These calculated values have been blurred a little, so none is exact

approximate HSE06 gives the Fe_Al-V_Al pair in the -3 charge state in Al2O3 (θ-phase, unpaired electrons: 5) a hopping barrier for long-range diffusion (along [0 1 0]) of 2.63 eV.